Estimates, from a fitted model

ML-estimated polycrystalline shear modulus [GPa]:
Pd2Zr3Mg12O22 is 90
Ni17Lu2 is 73
Cd2SiH2O5 is 28
Cu2GaMn is 43
SnTe2 (P3121) is 12
AlTi6GeC4 is 130
Gd2Mn2.7Tm0.3Cu9P7 is 55
Sm2PrClO4 is 45
Al2S7Zr2 is 25
RhSmO (P6_3/mmc) is 55
ZnSrNO3 is 25
Ba3MgO4 is 37
Ti0.1147Nb0.6502B2 is 220
MgHfN2 is 150
ZnTe2O5 is 23
Cd2Ge is 26
Cu2Ho6SiGe6O25 is 57
beryllium phosphide is 75
K0.05Na0.95F is 29
SnNa4C4O10 is 19
Ta3Si is 100
Sr2Al10O17 is 52
Ta4InPd3 is 64
Mg2YBa3O7 is 53
Sn4Ir3 is 59
PtIn4 is 27
Fe4Cu2C4O15 is 44
YIr0.1Ni0.9 (Pm-3m) is 33
Co0.75Zn0.25F2 is 37
PtC is 80
Al2BaGd2O7 is 90
Na3P3Bi2O12 is 33